Estimates for ideal, clean interfaces

According to surrogate r2SCAN+rVV10, a film of hexagonal NiSb(10-10) on tetragonal Pd4S(100) has a work of separation of 2.81 J/m². According to surrogate r2SCAN+rVV10, a film of cubic YNi2(100) on trigonal HfTe2(0001) has a work of separation of 1.45 J/m². According to surrogate r2SCAN+rVV10, a film of cubic GaN(110) on tetragonal FeGa3(101) has a work of separation of 2.33 J/m². According to surrogate r2SCAN+rVV10, a film of hexagonal Zr5Ge3(10-10) on cubic BeTe(110) (remark: this method failed a lab check: work of separation) has a work of separation of 1.86 J/m². At the surrogate r2SCAN+rVV10 level, a film of orthorhombic ScGe(010) on monoclinic As2Te3(001) (remark: this method failed a lab check: work of separation) shows a work of separation of 1.51 J/m². According to surrogate r2SCAN+rVV10, P63/mcm Zr5Ge3(10-10) on Fm-3m La(100) has a work of separation of 2.42 J/m². According to surrogate r2SCAN+rVV10, a film of cubic Ge(110) on cubic InP(100) has a work of separation of 1.92 J/m². At the surrogate r2SCAN+rVV10 level, I41/amd Sn(110) on C2/m BaBiO3(10-1) (remark: this method failed a lab check: work of separation) shows a work of separation of 1.8 J/m².